Predictions of a model fitted to DFT for materials that may not exist (not simulated directly).

ML-r2SCAN+rVV10 and r2SCAN gives CaBr2 (Pnnm, No. 58) a polaronic electron mass of 1.7 mₑ. ML-r2SCAN gives C14H15BrClN3O3 (P-1, No. 2) a polaronic electron mass of 7 mₑ.